Machine-learning estimates, not calculations

* ZrGe(001) on SrY2O4(100): surrogate r2SCAN+rVV10 (remark: this method failed a lab check: work of separation) interface separation energy 1.11 J m⁻²